At the ML-r2SCAN+U shifted to the HSE06 gap level, O9Sr3TiZn2 (No. 5) shows a predicted E_onset − Eg of 0.169 eV.
At the ML-r2SCAN shifted to the HSE06 gap level, Rb2LiUIn2S7 (P2/m) shows a predicted E_onset − Eg of 0.432 eV.
At the ML-r2SCAN+rVV10 shifted to the HSE06 gap level, BeGeTe4Tl2 (No. 121) shows a predicted E_onset − Eg of 0.520 eV.
According to ML-r2SCAN+rVV10 shifted to the HSE06 gap, BaNa2Se4Si (No. 23) has a predicted E_onset − Eg of 0.833 eV.
At the ML-r2SCAN shifted to the HSE06 gap level, MgO6SeSn (No. 150) shows a predicted E_onset − Eg of 0.337 eV.
At the ML-r2SCAN shifted to the HSE06 gap level, CuH3Sr (No. 189) shows a predicted E_onset − Eg of 0.482 eV.
According to ML-r2SCAN shifted to the HSE06 gap + SOC, F3FrZn (No. 221) has a predicted E_onset − Eg of 0.888 eV.
At the ML-r2SCAN+rVV10 shifted to the HSE06 gap level, CdI2 (P42/nmc) shows a predicted E_onset − Eg of 0.050 eV.